* (100)-oriented tetragonal Ni4Mg3BiO12 surface (#123): an ML model of the study of adsorption in HSE06 (starting from r2SCAN's structures) DFT-HSE06 adsorption energy of atomic carbon 2.92 eV